These calculated values have been blurred a little, so none is exact

Compound	Space group	System	Theory	Remark	Result
wurtzite BeO	P63mc	1NN complex of F occupying one O site with the H interstitial	approximate HSE06	-	binding energy (positive if they attract) (F_O(-1) + H_i(-1) → F_O–H_i(-2)) 0.34 eV
wurtzite GaN	-	complex of Mn at a site normally held by Ga and a single H interstitial at nearest-neighbour separation	approximate HSE06	-	energy released by the reaction Mn_Ga(0) + H_i(+1) → Mn_Ga–H_i(+1) 0.62 eV
hafnon, HfSiO4	-	+2 state of Cu on interstitial sites, unpaired electrons: 1	approximate HSE06	-	hopping barrier for long-range diffusion (along [0 0 1]) 0 eV
BN	P63/mmc	-1 state of As interstitial, hexagonal	approximate r2SCAN	-	diffusion barrier (within the (0 0 1) plane) 0.5 eV
monoclinic HfO2	-	Sn_Hf-O_i complex	approximate HSE06	-	transition level below conduction band (+1/0) 4.94 eV
alpha-Al2O3	R-3c	Ca_Al substitution beside substitutional carbon on the oxygen sublattice	approximate HSE06	the host may rearrange around C_O–Ca_Al(+3); C_O(+4) may not be converged	binding energy (positive if they attract) (C_O(+4) + Ca_Al(-1) → C_O–Ca_Al(+3)) 3.26 eV
wurtzite AlN	-	O at a site normally held by N immediately neighbouring one Zn atom in place of a host Al atom	approximate HSE06	-	pair binding energy at total charge +1 0.14 eV
bixbyite In2O3	Ia-3	Hf on In's site next to Mg on In's site	approximate HSE06	-	binding energy associated with Hf_In(+1) + Mg_In(-1) → Hf_In–Mg_In(0) 0.52 eV
zinc-blende GaAs	F-43m	nearest-neighbor pair of Si at a Ga site and Cu on the Ga site	approximate HSE06	at or just beyond a band edge in HSE06	+1/0 ionization level above the VBM 0.11 eV
2H-MoS2	-	first-neighbour pair formed by the Mo vacancy and Ti on the Mo sublattice	approximate HSE06	-	binding energy (positive if they attract) (between neutral defects) 1.34 eV
Y2O3	-	0 state of mobile interstitial Pt, bixbyite	approximate r2SCAN	-	migration barrier (in all three dimensions) 1.13 eV
rhombohedral perovskite LaAlO3	-	vacancy of La next to a vacancy of O	approximate HSE06	-	location of ε(-1/-2) above the valence band edge 4.72 eV
β-Si3N4	P63/m	Mg on Si's site next to P on Si's site	approximate HSE06	-	binding energy of the neutral pair 4.93 eV
YF3	Pnma	interstitial Be in the +2 charge state, orthorhombic	approximate r2SCAN	-	migration enthalpy (along [0 1 0]) 0.69 eV
4H-SiC	-	B_Si-C_i pair	approximate HSE06	-	binding energy of the pair in charge state -1 2.28 eV
Hf0.5Zr0.5O2 in hafnia's polar orthorhombic form, with Hf and Zr in alternate (001) planes	-	Zn_int [0]	approximate r2SCAN	-	kinetic barrier to long-range diffusion (along [1 0 0]) 1.49 eV
diamond	-	V_C defect in the first coordination shell of P substituting for C	approximate HSE06	-	transition level above valence band (+1/0) 0.87 eV
CdTe	F-43m	nickel migration by the interstitial mechanism, zinc-blende, charge +1, unpaired electrons: 1	approximate r2SCAN	The search reached its limit of time before it had tried every likely hop, so a lower path is likelier than usual	migration energy (in all three dimensions) 0.12 eV
monoclinic ZrO2	-	Al on Zr's site next to a vacancy of O	approximate HSE06	-	complex binding energy, Al_Zr(-1) + v_O(+2) → Al_Zr–v_O(+1) 1.64 eV
2H-WS2	P63/mmc	extra H atom between lattice sites paired with one O atom in place of a host S atom at nearest-neighbour distance	approximate HSE06	-	binding energy (positive if they attract) (between neutral defects) 0.72 eV
SrTiO3	I4/mcm	Be in interstitial configuration [+2], tetragonal	approximate r2SCAN	-	migration energy (in all three dimensions) 1.35 eV
crystalline InGaZnO4, with Ga and Zn ordered in rows	-	W replacing an In atom paired with a Zn atom occupying a Ga site	approximate HSE06	-	+2/+1 charge-state transition energy above the VBM 2.25 eV
cuprite Cu2O	-	V_Cu vacancy next to a copper vacancy	approximate HSE06	the host may rearrange around v_Cu–v_Cu(-1)	transition level above valence band (0/-1) 0.29 eV
cubic Sc2O3	Ia-3	single Sc vacancy as a nearest neighbour of N substituting for O	approximate HSE06	-	binding energy (positive if they attract) (Fermi level at the conduction band's bottom) -1.61 eV